Output of a DFT surrogate for possibly hypothetical materials (not calculations)

With ML-r2SCAN meta-GGA, we obtain for a single Sn ↔ Fe site swap in orthorhombic Fe3SnC (Cmcm) (charge: 0) a ΔE for site exchange of a nearby atom pair of 2.62 eV.

With ML-r2SCAN meta-GGA, we obtain for H and N on each other's sites in Hf3H22C22N3O14 (P21) (charge: 0) a ΔE for site exchange of a nearby atom pair of 1.18 eV.

Calculations on O and C on each other's sites in Bi(CO3)F (Amm2) (charge: 0) with ML-r2SCAN+rVV10 yield a ΔE for site exchange of a nearby atom pair of 7.83 eV.

With ML-r2SCAN meta-GGA, we obtain for a single Mo ↔ Zr site swap in cubic ZrMo2 (Fd-3m) (charge: 0) a ΔE for site exchange of a nearby atom pair of 2.10 eV.